Rb4CuSi2O7 in P-1, no. 2
functional: ML-r2SCAN+U
bulk modulus: 37.8 GPa

AgCd2AlSe2S2 in Cm, no. 8
functional: ML-r2SCAN+rVV10
bulk modulus: 57 GPa

CuS2O7 in P-1, no. 2
functional: ML-r2SCAN
bulk modulus: 28.2 GPa

Li2FeCrO4 in Ima2, no. 46
functional: ML-r2SCAN+U
bulk modulus: 134 GPa

HfZr7Zn40 in P6/mmm
functional: ML-r2SCAN
bulk modulus: 111 GPa

LaY3Co8P8 in P4/mmm
functional: ML-r2SCAN
bulk modulus: 141 GPa

NaLiYb2B2C3 in Pbam, no. 55
functional: ML-r2SCAN
bulk modulus: 77 GPa

DyMgZnSi2 in I-4m2, no. 119
functional: ML-r2SCAN
bulk modulus: 85 GPa